Neural-network predictions for known or invented materials (not calculations).

ML-r2SCAN run on Ba3Mg4Al3Cu2Au2 (P6/mmm) finished: ε2^inter(1 eV) = 32
ML-r2SCAN run on monoclinic V2CaTeO8 (C2/m), at 300 K finished: median heat-carrier lifetime = 3.3 ps